Machine-learning estimates.

## PbTiO₃/AgSbO₃ heterostructure, (001) orientation, at the in-plane lattice constant of LaSc₀.₅Lu₀.₅O₃
an ML model of a dielectric-dependent hybrid with spin–orbit coupling results
remark: this method failed a lab check
CBM of AgSbO₃ relative to PbTiO₃: -1.72 eV

## SrGeO3/LaAlO3 on NaTa0.75Sb0.25O3(001)
an ML model of a dielectric-dependent hybrid with spin–orbit coupling results
remark: this method failed a lab check
CBM of LaAlO₃ relative to SrGeO₃: 3.15 eV

## β-(Al₀.₃₇₅Ga₀.₆₂₅)₂O₃/β-Al₀.₂₅In₀.₅Ga₁.₂₅O₃ heterostructure, (010) orientation, at the in-plane lattice constant of β-Al₀.₂₅Ga₁.₇₅O₃
an ML model of a dielectric-dependent hybrid with spin–orbit coupling results
remark: this method failed a lab check
CBM of β-Al₀.₂₅In₀.₅Ga₁.₂₅O₃ relative to β-Al₀.₇₅Ga₁.₂₅O₃: -1.13 eV

## LaAl₀.₂₅Sc₀.₇₅O₃/PbSnO₃ heterostructure, (001) orientation, at the in-plane lattice constant of BaTiO₃
an ML model of a dielectric-dependent hybrid with spin–orbit coupling results
remark: this method failed a lab check
CBM of PbSnO₃ relative to LaAl₀.₂₅Sc₀.₇₅O₃: -2.65 eV

## LaScO3/AgNbO3 on AgTa0.75Nb0.25O3(001)
an ML model of a dielectric-dependent hybrid with spin–orbit coupling results
remark: this method failed a lab check
CBM of AgNbO₃ relative to LaScO₃: -3.22 eV

## β-Al₀.₂₅In₀.₂₅Ga₁.₅O₃/β-Al₁.₂₅In₀.₅Ga₀.₂₅O₃ heterostructure, (001) orientation, at the in-plane lattice constant of β-Al₁.₂₅Ga₀.₇₅O₃
an ML model of a dielectric-dependent hybrid with spin–orbit coupling results
remark: this method failed a lab check
CBM of β-Al₁.₂₅In₀.₅Ga₀.₂₅O₃ relative to β-Al₀.₂₅In₀.₂₅Ga₁.₅O₃: 0.40 eV

## K0.5Na0.5TaO3/Ba0.5Sr0.5HfO3 on BaSnO3(001)
an ML model of a dielectric-dependent hybrid with spin–orbit coupling results
remark: this method failed a lab check
CBM of Ba₀.₅Sr₀.₅HfO₃ relative to K₀.₅Na₀.₅TaO₃: 2.02 eV

## β-Al1.5Ga0.5O3/β-Al1.25Ga0.75O3 on β-Al0.5Ga1.5O3(001)
an ML model of a dielectric-dependent hybrid with spin–orbit coupling results
remark: this method failed a lab check
CBM of β-Al₁.₂₅Ga₀.₇₅O₃ relative to β-Al₁.₅Ga₀.₅O₃: -0.18 eV

## β-(In₀.₁₂₅Ga₀.₈₇₅)₂O₃/β-AlGaO₃ heterostructure, (−201) orientation, at the in-plane lattice constant of β-Al₁.₂₅In₀.₂₅Ga₀.₅O₃
an ML model of a dielectric-dependent hybrid with spin–orbit coupling results
remark: this method failed a lab check
CBM of β-AlGaO₃ relative to β-In₀.₂₅Ga₁.₇₅O₃: 0.93 eV

## K₀.₅Ag₀.₅TaO₃/LaAl₀.₇₅Y₀.₂₅O₃ heterostructure, (001) orientation, at the in-plane lattice constant of LaAlO₃
an ML model of a dielectric-dependent hybrid with spin–orbit coupling results
remark: this method failed a lab check
CBM of LaAl₀.₇₅Y₀.₂₅O₃ relative to K₀.₅Ag₀.₅TaO₃: 2.45 eV

## β-(Al₀.₃₇₅Ga₀.₆₂₅)₂O₃/β-(Al₀.₇₅In₀.₂₅)₂O₃ heterostructure, (001) orientation, at the in-plane lattice constant of β-Al₀.₅Ga₁.₅O₃
an ML model of a dielectric-dependent hybrid with spin–orbit coupling results
remark: this method failed a lab check
CBM of β-Al₁.₅In₀.₅O₃ relative to β-Al₀.₇₅Ga₁.₂₅O₃: 0.12 eV

## LaScO₃/LaAlO₃ heterostructure, (001) orientation, at the in-plane lattice constant of BiAl₀.₇₅Ga₀.₂₅O₃
an ML model of a dielectric-dependent hybrid with spin–orbit coupling results
remark: this method failed a lab check
CBM of LaAlO₃ relative to LaScO₃: -0.61 eV

## β-AlIn₀.₅Ga₀.₅O₃/β-(Al₀.₃₇₅Ga₀.₆₂₅)₂O₃ heterostructure, (001) orientation, at the in-plane lattice constant of β-Al₀.₂₅Ga₁.₇₅O₃
an ML model of a dielectric-dependent hybrid with spin–orbit coupling results
remark: this method failed a lab check
CBM of β-Al₀.₇₅Ga₁.₂₅O₃ relative to β-AlIn₀.₅Ga₀.₅O₃: 0.53 eV

## KTa0.5Sb0.5O3/PbZrO3 on SrTiO3(001)
an ML model of a dielectric-dependent hybrid with spin–orbit coupling results
remark: this method failed a lab check
CBM of PbZrO₃ relative to KTa₀.₅Sb₀.₅O₃: -0.72 eV

## β-Al₀.₂₅In₀.₂₅Ga₁.₅O₃/β-(In₀.₁₂₅Ga₀.₈₇₅)₂O₃ heterostructure, (−201) orientation, at the in-plane lattice constant of β-Al₁.₅Ga₀.₅O₃
an ML model of a dielectric-dependent hybrid with spin–orbit coupling results
remark: this method failed a lab check
CBM of β-In₀.₂₅Ga₁.₇₅O₃ relative to β-Al₀.₂₅In₀.₂₅Ga₁.₅O₃: -0.16 eV

## BiScO₃/Ba₀.₅Ca₀.₅Zr₀.₂₅Hf₀.₇₅O₃ heterostructure, (001) orientation, at the in-plane lattice constant of SrZr₀.₇₅Sn₀.₂₅O₃
an ML model of a dielectric-dependent hybrid with spin–orbit coupling results
remark: this method failed a lab check
CBM of Ba₀.₅Ca₀.₅Zr₀.₂₅Hf₀.₇₅O₃ relative to BiScO₃: 1.31 eV

## β-Al₀.₂₅In₀.₂₅Ga₁.₅O₃/β-AlIn₀.₂₅Ga₀.₇₅O₃ heterostructure, (001) orientation, at the in-plane lattice constant of β-Al₀.₂₅Ga₁.₇₅O₃
an ML model of a dielectric-dependent hybrid with spin–orbit coupling results
remark: this method failed a lab check
CBM of β-AlIn₀.₂₅Ga₀.₇₅O₃ relative to β-Al₀.₂₅In₀.₂₅Ga₁.₅O₃: 0.53 eV

## SrHf₀.₇₅Ti₀.₂₅O₃/BiLuO₃ heterostructure, (001) orientation, at the in-plane lattice constant of Ba₀.₅Sr₀.₅Sn₀.₂₅Ge₀.₇₅O₃
an ML model of a dielectric-dependent hybrid with spin–orbit coupling results
remark: this method failed a lab check
CBM of BiLuO₃ relative to SrHf₀.₇₅Ti₀.₂₅O₃: 0.09 eV

## β-(Al₀.₇₅In₀.₂₅)₂O₃/β-Al₁.₂₅In₀.₅Ga₀.₂₅O₃ heterostructure, (010) orientation, at the in-plane lattice constant of β-Ga₂O₃
an ML model of a dielectric-dependent hybrid with spin–orbit coupling results
remark: this method failed a lab check
CBM of β-Al₁.₂₅In₀.₅Ga₀.₂₅O₃ relative to β-Al₁.₅In₀.₅O₃: -0.42 eV

## La0.5Y0.5ScO3/PbHf0.5Ti0.5O3 on Ba0.5Sr0.5Zr0.25Ti0.75O3(001)
an ML model of a dielectric-dependent hybrid with spin–orbit coupling results
remark: this method failed a lab check
CBM of PbHf₀.₅Ti₀.₅O₃ relative to La₀.₅Y₀.₅ScO₃: -2.14 eV

## Ba₀.₅Ca₀.₅HfO₃/Ba₀.₅Pb₀.₅SnO₃ heterostructure, (001) orientation, at the in-plane lattice constant of SrTiO₃
an ML model of a dielectric-dependent hybrid with spin–orbit coupling results
remark: this method failed a lab check
CBM of Ba₀.₅Pb₀.₅SnO₃ relative to Ba₀.₅Ca₀.₅HfO₃: -2.32 eV

## β-(Al₀.₇₅Ga₀.₂₅)₂O₃/β-AlGaO₃ heterostructure, (001) orientation, at the in-plane lattice constant of β-In₀.₂₅Ga₁.₇₅O₃
an ML model of a dielectric-dependent hybrid with spin–orbit coupling results
remark: this method failed a lab check
CBM of β-AlGaO₃ relative to β-Al₁.₅Ga₀.₅O₃: -0.37 eV

## PbTiO₃/CaZrO₃ heterostructure, (001) orientation, at the in-plane lattice constant of LSAT
an ML model of a dielectric-dependent hybrid with spin–orbit coupling results
remark: this method failed a lab check
CBM of CaZrO₃ relative to PbTiO₃: 2.35 eV

## β-Al1.25Ga0.75O3/β-Al0.5In0.25Ga1.25O3 on β-Ga2O3(001)
an ML model of a dielectric-dependent hybrid with spin–orbit coupling results
remark: this method failed a lab check
CBM of β-Al₀.₅In₀.₂₅Ga₁.₂₅O₃ relative to β-Al₁.₂₅Ga₀.₇₅O₃: -0.91 eV

## β-Al₀.₇₅In₀.₅Ga₀.₇₅O₃/β-Al₀.₇₅In₀.₂₅GaO₃ heterostructure, (001) orientation, at the in-plane lattice constant of β-Al₀.₅Ga₁.₅O₃
an ML model of a dielectric-dependent hybrid with spin–orbit coupling results
remark: this method failed a lab check
CBM of β-Al₀.₇₅In₀.₂₅GaO₃ relative to β-Al₀.₇₅In₀.₅Ga₀.₇₅O₃: 0.43 eV

## β-(Al₀.₇₅Ga₀.₂₅)₂O₃/β-(Al₀.₆₂₅Ga₀.₃₇₅)₂O₃ heterostructure, (−201) orientation, at the in-plane lattice constant of β-Ga₂O₃
an ML model of a dielectric-dependent hybrid with spin–orbit coupling results
remark: this method failed a lab check
CBM of β-Al₁.₂₅Ga₀.₇₅O₃ relative to β-Al₁.₅Ga₀.₅O₃: -0.18 eV

## SrZrO₃/Ba₀.₅Ca₀.₅Hf₀.₇₅Ge₀.₂₅O₃ heterostructure, (001) orientation, at the in-plane lattice constant of Ba₀.₅Pb₀.₅TiO₃
an ML model of a dielectric-dependent hybrid with spin–orbit coupling results
remark: this method failed a lab check
CBM of Ba₀.₅Ca₀.₅Hf₀.₇₅Ge₀.₂₅O₃ relative to SrZrO₃: 0.42 eV

## β-(Al₀.₁₂₅Ga₀.₈₇₅)₂O₃/β-Ga₂O₃ heterostructure, (010) orientation, at the in-plane lattice constant of β-In₀.₂₅Ga₁.₇₅O₃
an ML model of a dielectric-dependent hybrid with spin–orbit coupling results
remark: this method failed a lab check
CBM of β-Ga₂O₃ relative to β-Al₀.₂₅Ga₁.₇₅O₃: -0.22 eV

## NaSbO₃/KTa₀.₇₅Nb₀.₂₅O₃ heterostructure, (001) orientation, at the in-plane lattice constant of SrHf₀.₂₅Ti₀.₇₅O₃
an ML model of a dielectric-dependent hybrid with spin–orbit coupling results
remark: this method failed a lab check
CBM of KTa₀.₇₅Nb₀.₂₅O₃ relative to NaSbO₃: 1.04 eV

## La0.5Y0.5InO3/LaScO3 on BaSnO3(001)
an ML model of a dielectric-dependent hybrid with spin–orbit coupling results
remark: this method failed a lab check
CBM of LaScO₃ relative to La₀.₅Y₀.₅InO₃: 1.29 eV

## Ba₀.₅Pb₀.₅Hf₀.₂₅Sn₀.₇₅O₃/KTa₀.₂₅Nb₀.₇₅O₃ heterostructure, (001) orientation, at the in-plane lattice constant of BaTiO₃
an ML model of a dielectric-dependent hybrid with spin–orbit coupling results
remark: this method failed a lab check
CBM of KTa₀.₂₅Nb₀.₇₅O₃ relative to Ba₀.₅Pb₀.₅Hf₀.₂₅Sn₀.₇₅O₃: -1.40 eV

## BiAlO₃/LaGa₀.₅Sc₀.₅O₃ heterostructure, (001) orientation, at the in-plane lattice constant of SrTiO₃
an ML model of a dielectric-dependent hybrid with spin–orbit coupling results
remark: this method failed a lab check
CBM of LaGa₀.₅Sc₀.₅O₃ relative to BiAlO₃: 3.12 eV